Surrogate-model predictions

According to ML-r²SCAN+rVV10, an orthorhombic CsS(011)/rhombohedral BaNiF6(11-20) junction has an ideal work of separation of 0.79 J/m2.